ML-r²SCAN+U gives TiMn₃AlP₃O₁₅ (Pmc2₁) an average electron effective mass of 2.1 m_0.